- tetragonal AuIn₈ in I4/mmm: ML-r²SCAN imaginary dielectric function ε2 (interband only) at 5 eV 1.17
- tetragonal CaRhCe₅ in P4/mmm: ML-r²SCAN imaginary dielectric function ε2 (interband only) at 5 eV 5.66
- orthorhombic GaSn in Cmcm: ML-r²SCAN imaginary dielectric function ε2 (interband only) at 5 eV 1.90
- Ni3Pd5Rh2Au2 in P63/mmc: ML-r²SCAN imaginary dielectric function ε2 (interband only) at 5 eV 5.08
- orthorhombic La₆Au₂In in Immm: ML-r²SCAN imaginary dielectric function ε2 (interband only) at 5 eV 5.83
- GdFeNi4 in P-6m2: ML-r²SCAN imaginary dielectric function ε2 (interband only) at 5 eV 6.88
- Ca3Hf3Ir2 in P-62m: ML-r²SCAN imaginary dielectric function ε2 (interband only) at 5 eV 7.43
- monoclinic Al₈GaNiPt₆ in P2/m: ML-r²SCAN imaginary dielectric function ε2 (interband only) at 5 eV 7.53
- Sc3NbCu3Au in C2/m: ML-r²SCAN imaginary dielectric function ε2 (interband only) at 5 eV 7.57
- orthorhombic CaPd₃Al₅ in Cmcm: ML-r²SCAN imaginary dielectric function ε2 (interband only) at 5 eV 5.43
- Sc16Fe3Co9Sn4 in Cmmm: ML-r²SCAN imaginary dielectric function ε2 (interband only) at 5 eV 9.0
- tetragonal Ti₅AlSi₂ in I4/mcm: ML-r²SCAN imaginary dielectric function ε2 (interband only) at 5 eV 9.0
- tetragonal Pt₄CuMo₃ in I4/mmm: ML-r²SCAN imaginary dielectric function ε2 (interband only) at 5 eV 8.8
- hexagonal Ti₄BGeC₂ in P-6m2: ML-r²SCAN imaginary dielectric function ε2 (interband only) at 5 eV 11.6
- tetragonal LaScGa₂ in P4/mmm: ML-r²SCAN imaginary dielectric function ε2 (interband only) at 5 eV 7.04
- tetragonal TaNb₄V₄W₇ in I-42m: ML-r²SCAN imaginary dielectric function ε2 (interband only) at 5 eV 21.7